Estimates, from a fitted model

# ML-estimated elastic stiffness constant C11 [GPa]; ML-estimated enthalpy of formation from the elements [eV per atom]; ML-estimated thermal conductivity κ [W/m·K]; ML-estimated Debye temperature [kelvin]; ML-estimated bulk modulus [GPa]
Mg2Ti2PbO7: 250, -2.9, 2.0, 486, 120
Tl0.25Mg0.75: 63, -0.10, 47, 224, 40
Cs3NaCoBr6: 26, -1.7, 0.50, 134, 15
Co0.27Fe0.73Al (space group #191): 270, -0.38, 10, 583, 160
Ho0.6Ca0.4 (space group #194): 45, -0.04, 16, 176, 28
F2: 6.3, -0.22, 2.3, 157, 4.0
KCl0.72Br0.28: 39, -2.2, 3.6, 210, 18
LuVS4: 100, -1.4, 2.5, 249, 54
Er2SCl4 (space group #166): 65, -2.5, 1.3, 201, 33
Er2Co2O7: 330, -2.5, 3.5, 463, 190
KCl0.16Br0.84: 36, -2.1, 2.7, 177, 16
Zr3N (space group #182): 220, -1.1, 12, 338, 140
Zr0.9P0.1: 170, -0.45, 5.9, 271, 100
Mn4V2O9: 160, -2.3, 2.9, 453, 110
CaIF: 66, -3.0, 2.3, 207, 24
Pt0.6Cu0.4: 340, -0.10, 74, 299, 230
Pb2Na3 (space group #194): 33, -0.24, 3.9, 154, 21
SbTe (space group #225): 100, -0.11, 27, 159, 45
Mn2Ni: 160, -0.13, 25, 411, 100
Y12Zr: 72, -0.08, 5.6, 232, 42
S0.06Se1.94Si: 18, -0.60, 3.4, 155, 15
Fe0.36Mn0.64: 180, -0.05, 13, 441, 130
Ti0.4Fe1.6O3 (space group R-3): 290, -2.1, 5.9, 571, 190
Au0.07Pd0.93: 240, -0.01, 61, 267, 190
Fe23Ni54Ge23: 190, -0.26, 12, 321, 170
CaF6Ru: 28, -2.8, 1.7, 252, 12
BaBeHF3: 90, -3.1, 2.2, 319, 43
Tb3Mn3Zn2Si: 130, -0.43, 2.2, 294, 73
Nb3Cl: 230, -0.50, 17, 322, 150
AlCl6Tl (space group #148): 19, -1.3, 1.0, 151, 11
SrSi7Au3: 160, -0.19, 16, 326, 110
YbHf: 78, -0.05, 25, 162, 46